compound, symmetry, system, theory, remark, result
SrNi(CN)4·5H2O, C2/m, "(510) surface, from the bulk band edges", ML-r2SCAN+rVV10, -, ionization potential 6.35 eV
AlMn₂Li₆HO₁₂, P2₁2₁2₁, (001) face, ML-DFT (r2SCAN), -, ionization potential 6.13 eV
NaCr₂Te, P6₃/mmc, (101̄1) face, ML-DFT (r2SCAN), -, surface energy 0.51 J/m²
"In₀.₅Al₀.₁₈₇₅Ga₀.₃₁₂₅As/In₀.₆₈₇₅Al₀.₃₁₂₅As₀.₄₃₇₅Sb₀.₅₆₂₅ heterojunction, pseudomorphic on InP(001)", -, -, ML-HSE06+SOC, this method failed a lab check, hole barrier from the first layer into the second -0.67 eV
"In₀.₁₈₇₅Al₀.₀₆₂₅Ga₀.₇₅N/InAlN (In fraction 0.25) heterojunction, pseudomorphic on In₀.₃₇₅Al₀.₅Ga₀.₁₂₅N(101̄0)", -, -, ML-HSE06+SOC, this method failed a lab check, electron barrier from the first layer into the second 0.48 eV
WZnC₂, R3m, -, ML-TASK, -, predicted band gap 0.00 eV
RuAl (110)/BaO-terminated cubic perovskite-structured BaZrO₃ (001) interface, -, -, ML-r2SCAN+rVV10 with HSE06 band edges, -, electron barrier 1.66 eV
RuMoNb₃, Cmcm, "paired Ru-on-Mo and Mo-on-Ru antisites, charge: 0", ML-DFT (r2SCAN), -, energy to exchange two nearby atoms 0.03 eV
monolayer SnS on TiC(100), -, -, ML-r2SCAN+rVV10, -, unrelaxed work of separation 0.70 J/m²
Ba0.5Ca0.5HfO3/AgSbO3 on LaScO3(001), -, -, an ML model of a dielectric-dependent hybrid+SOC, this method failed a lab check, electron barrier from the first layer into the second -3.86 eV
silver hexafluoroantimonate, P4₂/mcm, -, ML-DFT (r2SCAN), -, mean electron mass 0.58 electron masses
MoNpY₃O₈F, Cmmm, -, ML-DFT (r2SCAN), -, mean electron mass 6.6 electron masses